Estimates for ideal, clean interfaces

When P-4m2 AlInAs2(112) [zincblende (110)] on Pnnm RuAs2(010) is calculated with ML-r²SCAN+rVV10, the work of separation is 0.93 J/m².
When P6₃/mmc TaS₂(0001)/P3̄m1 La₂O₃(011̄1) is calculated with ML-r²SCAN+rVV10 (remark: this method failed a lab check: work of separation), the work of separation is 0.84 J/m².
When P4/mmm TiAl(110)/Pm3̄m ZrRh₃(110) is calculated with ML-r²SCAN+rVV10, the work of separation is 4.76 J/m².
We ran ML-r²SCAN+rVV10 on P4₂/mnm MoO₂(100)/Fm3̄m Li₂Se(111) (remark: this method failed a lab check: work of separation) and found that its work of separation is 0.51 J/m².
When Fm3̄m ErSb(100)/P3₁21 IrGe₄(101̄1) is calculated with ML-r²SCAN+rVV10, the work of separation is 1.47 J/m².
When Im3̄m Fe(110)/Pn3̄m Ag₂O(110) is calculated with ML-r²SCAN+rVV10 (remark: this method failed a lab check: work of separation), the work of separation is 3.11 J/m².
When Pm-3n V3Ge(100) on I4/m Ti5Se4(110) is calculated with ML-r²SCAN+rVV10, the work of separation is 1.92 J/m².
We ran ML-r²SCAN+rVV10 on Pnma MoGe2(100) on R-3m KPrS2(10-14) (remark: this method failed a lab check: work of separation) and found that its work of separation is 0.78 J/m².